Estimates, from a fitted model

For each compound: ML-estimated band gap energy [eV]; ML-estimated volume per atom [Å³ per atom]; ML-estimated coefficient of thermal expansion [10⁻⁶/K]; ML-estimated Debye temperature [K]
Mn0.12Fe5.88BiAs3S12: 0.8, 19.86, 14, 267
Re₃Br₇: 2.0, 28.8, 29, 118
Na₀.₈Ag₀.₂InTe₂: 1.3, 31.1, 21, 153
Na2CdBr4: 4.3, 29.3, 32, 157
Cs2PbBr3.69Cl2.31 [Fm-3m]: 2.4, 34.6, 40, 112
Li2In2SiTe6: 1.6, 30.9, 12, 169
Ag6Sn2Se7: 0.9, 25.5, 12, 154
AgCsMgGeSe₄: 2.0, 29.8, 15, 170
NdWN₃: 1.3, 12.69, 9, 401
Cs₄SiHg₃Se₁₆Sb₆: 1.7, 31.7, 23, 136
Zn₄.₂₇GaSn₁.₇₃O₈: 3.0, 13.03, 6.7, 378
BiCrWO₆: 1.9, 12.31, 6.7, 393
Mg₀.₉Cd₀.₁Se: 3.7, 21.8, 14, 315
Rb₅TaO₅ [No. 15]: 3.5, 21.7, 23, 197
Mg₀.₈₁Sn₀.₁₉O: 4.0, 11.10, 11, 610
Gd₂Ti₂Se₂O₅: 1.2, 15.88, 10, 347
Ba₃TaVSe₄O₁₆: 3.2, 15.96, 16, 281
NaSrPS₄ [No. 62]: 3.8, 24.0, 20, 267
In7Ag3SiS14: 2.1, 23.1, 11, 221
Cd₀.₀₆Cs₄HHg₀.₉₄Se₄O₀.₅: 1.8, 35.1, 28, 115
Sn₀.₉₉In₀.₀₂Ga₀.₀₂Te₀.₃S₀.₇: 0.8, 27.3, 16, 200
Ba₀.₂₅Sr₀.₇₅La₂NiO₅: 2.5, 14.53, 13, 357
LiNd3O5: 4.9, 13.65, 14, 393
BaCo0.06Cu0.94SF: 2.9, 19.09, 17, 284